According to ML-r2SCAN + SOC, rhombohedral AuBi2K2Rb3 (R-3m, No. 166) has a spin-splitting coefficient α_VB of 0.0000 eV Å. At the ML-r2SCAN + SOC level, triclinic GeHg4O4 (P-1, No. 2) shows a spin-splitting coefficient α_VB of 0.0000 eV Å. According to ML-r2SCAN + SOC, In15IrSe16S8 (Cm) has a spin-splitting coefficient α_VB of 0.1244 eV Å. At the ML-r2SCAN + SOC level, tetragonal Br4GaNa (I41/a, No. 88) shows a spin-splitting coefficient α_VB of 0.0000 eV Å. At the ML-r2SCAN + SOC level, Fr2MgIn2HgBr8 (P-1) shows a spin-splitting coefficient α_VB of 0.0000 eV Å. At the ML-r2SCAN + SOC level, monoclinic O8Pt3Ra2 (C2/m, No. 12) shows a spin-splitting coefficient α_VB of 0.0000 eV Å. At the ML-r2SCAN + SOC level, orthorhombic AgO12P3Zr2 (P21212, No. 18) shows a spin-splitting coefficient α_VB of 0.0800 eV Å. At the ML-r2SCAN + SOC level, tetragonal Mn2O5Si (I41/a, No. 88) shows a spin-splitting coefficient α_VB of 0.0000 eV Å. According to ML-r2SCAN + SOC, monoclinic As2S3 (C2/m, No. 12) has a spin-splitting coefficient α_VB of 0.0000 eV Å. At the ML-r2SCAN + SOC level, CsRb2InI4 (P2/m) shows a spin-splitting coefficient α_VB of 0.0000 eV Å. At the ML-r2SCAN + SOC level, monoclinic AsBiSe3 (P21/m, No. 11) shows a spin-splitting coefficient α_VB of 0.0000 eV Å. At the ML-r2SCAN + SOC level, trigonal H10Mg4Sr (P-31c, No. 163) shows a spin-splitting coefficient α_VB of 0.0000 eV Å. At the ML-r2SCAN + SOC level, triclinic O7S2Zn2 (P-1, No. 2) shows a spin-splitting coefficient α_VB of 0.0000 eV Å. At the ML-r2SCAN + SOC level, CsAgCeF6 (P-31c) shows a spin-splitting coefficient α_VB of 0.0000 eV Å. According to ML-r2SCAN + SOC, triclinic C20H18Ga2I2O12 (P-1, No. 2) has a spin-splitting coefficient α_VB of 0.0000 eV Å. According to ML-r2SCAN + SOC, monoclinic HgLi2S2Se2Si (C2, No. 5) has a spin-splitting coefficient α_VB of 0.2164 eV Å.